* NiCoP$_{4}$O$_{12}$ in C2/c, #15: ML-r²SCAN+U shear modulus 42 GPa
* Hf$_{3}$Mg intermetallic in P4$_{2}$/n, #86: ML-r2SCAN meta-GGA shear modulus 41 GPa
* Ba$_{3}$V$_{6}$O$_{6}$N$_{8}$ in P$\bar{3}$, #147: ML-r2SCAN meta-GGA shear modulus 44 GPa
* Y$_{2}$InSnPdSe$_{2}$ in P3m1, #156: ML-r2SCAN meta-GGA shear modulus 28 GPa
* KNa4Fe7O12 in P-1: ML-r²SCAN+U shear modulus 47 GPa
* Ba6AgAs5O14 in C2/c: ML-r²SCAN+U shear modulus 23 GPa
* lanthanum indium titanium oxide LaInTi$_{2}$O$_{7}$ in P2$_{1}$, #4: ML-r²SCAN+U shear modulus 73 GPa
* barium magnesium beryllium telluride BaMgBeTe$_{3}$ in Cmcm, #63: ML-r2SCAN meta-GGA shear modulus 18 GPa
* Y2Nb3AlPdW in P1: ML-r2SCAN meta-GGA shear modulus 44 GPa
* molybdenum chromium carbide Mo$_{2}$Cr$_{2}$C$_{3}$ in Cmmm, #65: ML-r2SCAN meta-GGA shear modulus 141 GPa
* Hf$_{2}$FeCr intermetallic in Fm$\bar{3}$m, #225: ML-r2SCAN meta-GGA shear modulus 61 GPa
* Hf$_{4}$Al$_{6}$Ga$_{2}$SnRu$_{5}$ in P2/c, #13: ML-r2SCAN meta-GGA shear modulus 82 GPa